{"formula": "amorphous SiO2–HfO2 dielectric stack incorporating a layer of V–Ra–O with cation fractions of 75% V and 25% Ra", "xc": "ML-DFT (r2SCAN)", "remark": "a learned potential made the glass; this method failed a lab check; the HfO2 is largely crystalline", "threshold shift [V]": -0.60}
{"formula": "Cs2O4Zn3", "sg": "I-43m", "xc": "ML-DFT (r2SCAN)", "shear modulus [GPa]": 34}
{"formula": "a-Si0.93Y0.07OxNy (N/(N+O) = 0.12)", "xc": "ML-hybrid DFT (HSE06)", "remark": "a learned potential made the glass", "estimated gap with tail states [eV]": 5.0}
{"formula": "BaBi2F12", "sg": "P-1", "case": "(010) slab, from the bulk band edges", "xc": "ML-hybrid DFT (HSE06)", "ionization potential [eV]": 11.8}
{"formula": "LuO3Tm", "sg": "Pnma", "xc": "ML-DFT (r2SCAN)", "hole mass [m_e]": 1.6}
{"formula": "CaHfO3", "sg": "Pnma", "case": "Ca interstitial, in the growth that favours it most", "xc": "ML-r2SCAN with HSE06 band edges", "remark": "further charges may be stable", "formation energy with Fermi level in mid gap [eV]": 1.9}
{"formula": "Pd(111)/PtSi(101) interface", "xc": "ML-r2SCAN+rVV10", "remark": "this method failed a lab check", "work of separation [J/m²]": 3.8}
{"formula": "amorphous Si66Sr20Y14 oxide", "xc": "an ML model of a learned potential", "density [g/cm³]": 3.1}
{"formula": "Cl6Cs2KSm", "sg": "Fm-3m", "xc": "ML-r2SCAN+rVV10", "formation energy [eV per atom]": -2.5}
{"formula": "CaSi2", "sg": "P4332", "case": "(210) surface", "xc": "ML-DFT (r2SCAN)", "work function [eV]": 3.8}
{"formula": "Ge4O11Sc2", "sg": "C2/c", "xc": "ML-DFT (r2SCAN)", "remark": "without LO-TO splitting", "highest zone-center phonon frequency [cm⁻¹]": 944}
{"formula": "Ba2LuH3O2", "sg": "Cccm", "case": "(011) surface, from the bulk band edges", "xc": "ML-DFT (r2SCAN)", "ionization potential [eV]": 4.2}